# Machine-learning estimates for possibly hypothetical materials (not simulated directly)

Calculations on a (01-11)-oriented surface of Bi4IrO15Pt2 (space group P3221) with ML-r²SCAN+rVV10 yield a surface energy γ of 1.02 J/m². With ML-r2SCAN, we obtain for the (101) surface of Mn6FeRh (space group P4/mmm) a surface energy γ of 2.06 J/m². Calculations on the (102) surface of V2Mo2O11 (space group P-1) with ML-r²SCAN+U yield a surface energy γ of 0.33 J/m². Calculations on a (0 1 0)-oriented surface of TaZn3 (space group Pmmn) with ML-r2SCAN yield a surface energy γ of 1.84 J/m².